Surrogate-model predictions for materials that may not exist.

With ML-DFT (r2SCAN), we obtain for BeMgSi2P4 in I-4 a total (electronic + ionic) dielectric constant of 10.2. With ML-DFT (r2SCAN), we obtain for BaNaBO3 in P21/c a total (electronic + ionic) dielectric constant of 10.2. Calculations on Cs2Rb3Ca3Np5Cu2Br30 in P-31c with ML-r2SCAN+U and HSE06 yield a total (electronic + ionic) dielectric constant of 7.0. Calculations on HfRb3F7 in P1 with ML-r2SCAN and r2SCAN+rVV10 yield a total (electronic + ionic) dielectric constant of 6.6. Calculations on FeLiSiO4 in Pc with ML-r2SCAN+U and HSE06 yield a total (electronic + ionic) dielectric constant of 6.14. With ML-DFT (r2SCAN), we obtain for C20H14Co in Pm a total (electronic + ionic) dielectric constant of 4.01. Calculations on Ag3Co3Ge6O16 in Pm with ML-r2SCAN+U, with HSE06's ε∞ yield a total (electronic + ionic) dielectric constant of 9.9. Calculations on Ca4CN4 in Pnma with ML-DFT (r2SCAN) yield a total (electronic + ionic) dielectric constant of 14.5. Calculations on Co3Fe4Sb6O24 in P-6 with ML-r2SCAN+U and HSE06 yield a total (electronic + ionic) dielectric constant of 13.8. With ML-r2SCANh, we obtain for Zn3Mg4O7 in P-1 a total (electronic + ionic) dielectric constant of 12.2. With ML-r2SCAN+U and HSE06, we obtain for BaMo2O2(P2O7)2 in P21/c a total (electronic + ionic) dielectric constant of 8.7. With ML-DFT (r2SCAN), we obtain for WPr3O6Cl3 in P63/m a total (electronic + ionic) dielectric constant of 16.1. With ML-DFT (r2SCAN), we obtain for Cd3Zn3TeO14P2 in Ibam a total (electronic + ionic) dielectric constant of 11.6. With ML-r2SCAN and r2SCAN+rVV10, we obtain for Pb8InRbCs4 in R-3m a total (electronic + ionic) dielectric constant of 17.7. Calculations on NbRhO4 in P2/c with ML-r2SCAN+U and HSE06 yield a total (electronic + ionic) dielectric constant of 20.9. With ML-r2SCAN and r2SCAN+rVV10, we obtain for InGa3Te4 in P63mc a total (electronic + ionic) dielectric constant of 10.3.